compound	space group	method	estimated band gap [eV]
Au1 P2	P21/c, No. 14	ML-r2SCAN	0.4